Approximate values from a learned model (not calculations):

[ML-r2SCAN meta-GGA] Ag4Li2Te3 in P3m1: ion-clamped dielectric constant (r²SCAN) = 9.4
[ML-r2SCAN and r2SCAN+rVV10] BiClO3Te in P2_1/c: optical permittivity ε_opt = 4.83
[ML-HSE06 hybrid DFT] AgCuF4 in I4/mcm: optical permittivity ε_opt = 5.23
[ML-HSE06 hybrid DFT] B4Mn3O12Sc in R3: optical permittivity ε_opt = 4.11
[ML-r2SCAN meta-GGA] Hg3Al4O9 in R3m: ion-clamped dielectric constant (r²SCAN) = 4.92
[ML-HSE06 hybrid DFT] CaHf3MnS8 in P-1: optical permittivity ε_opt = 6.08
[ML-r2SCAN meta-GGA] KLi3O4Th in P2_1/m: ion-clamped dielectric constant (r²SCAN) = 3.25
[ML-HSE06, on the structure from r2SCAN+rVV10] BS3Tl in I4_1/amd: high-frequency dielectric constant (HSE06) = 6.10